Approximate values: calculated results with some random noise added.

For β-In0.25Ga1.75O3/β-Ga2O3 on β-In0.25Ga1.75O3(−201) (remark: this method failed a lab check: barrier for holes), the hole barrier from the first layer into the second expected from approximate dielectric-dependent hybrid with spin–orbit coupling is 0.11 eV.
Checked the approximate HSE06 with spin–orbit coupling hole barrier from the first layer into the second for Cd0.8125Mg0.1875S0.8125Te0.1875/Zn0.5625Mg0.4375Se on InP(110) and got about -0.1 eV.
System: a Ge0.1875Si0.8125/Si heterostructure, pseudomorphic on Si0.8125Ge0.1875(001); functional: approximate HSE06 with spin–orbit coupling; hole barrier from the first layer into the second: 0.0 eV.
The approximate dielectric-dependent hybrid with spin–orbit coupling data give the hole barrier from the first layer into the second for KNb0.75Sb0.25O3/SrHfO3 on PrScO3(001) as about 0.49 eV.
In this work, the hole barrier from the first layer into the second for In0.9375Ga0.0625As0.75Sb0.25/InAs on GaSb(001) at the approximate HSE06 with spin–orbit coupling level is 0.2 eV.
We report the approximate HSE06 with spin–orbit coupling hole barrier from the first layer into the second for a GaSb0.6875P0.3125/Zn0.5Cd0.125Mg0.375Se heterostructure, pseudomorphic on InP(110) as about 1.79 eV.
At the approximate dielectric-dependent hybrid with spin–orbit coupling level, the hole barrier from the first layer into the second for a KTaO3/CaSnO3 heterostructure, pseudomorphic on KTaO3(001) is 0.61 eV.
